A fitted model's guesses for possibly hypothetical materials (not first-principles results)

W0.79Ta0.21O2.9 glass | ML-r²SCAN (remark: a learned potential made the glass) | static dielectric constant: 13.2